# Properties predicted by machine learning for known or invented materials

We ran an ML model of the study of adsorption in HSE06+D4 (starting from r²SCAN's structures) on an orthorhombic ScZn3Fe17(010) slab [Cmcm] and found that its adsorption energy of Cl by HSE06+D4 is -2.20 eV.

We ran ML-r²SCAN+rVV10 with HSE06 band edges on monolayer GeS/Co(0001) (remark: this method failed a lab check) and found that its electron barrier is 1.02 eV.

We ran ML-r2SCAN on the (331) surface of MgNbV2 [Fm-3m] and found that its surface energy is 1.79 J/m².

When the (100) surface of TiAl2Mo2Pt [I4mm] is calculated with ML-r2SCAN, the work function is 4.38 eV.

When monolayer arsenene/Tl(10-10) is calculated with ML-r²SCAN+rVV10, the unrelaxed work of separation is 0.42 J/m².

We ran ML-r²SCAN+rVV10 with HSE06 band edges on orthorhombic NiFe2O4(100) [spinel (110)]/tetragonal AlInP2(100) [zincblende (110)], lattice match 3 and found that its valence offset (film less substrate) is -0.84 eV.

When the (100) surface of Ag2S [Pn-3m] (from the bulk band edges) is calculated with ML-HSE06, the ionization energy is 6.41 eV.

When rhombohedral Sr3Ac3Sc4O12 [R3m] is calculated with ML-r2SCAN, the estimated band gap is 0.00 eV.

When monoclinic Ni3GeO5 [C2/m] is calculated with ML-r²SCAN+U (remark: without LO-TO splitting), the highest zone-center phonon is 705 cm⁻¹.

When Na2TiBe2Si2O9 [P-1] is calculated with ML-r2SCAN, the bulk modulus is 99 GPa.

When C49 ZrSi2(010)/orthorhombic MgB7(010) is calculated with ML-r²SCAN+rVV10 with HSE06 band edges (remark: this method failed a lab check), the electron barrier is 1.00 eV.

When a neutral Ni monovacancy in orthorhombic La3Mn4Ni4 [Immm] (μ_Ni at the Ni-rich limit) is calculated with ML-r2SCAN, the formation energy is 1.03 eV.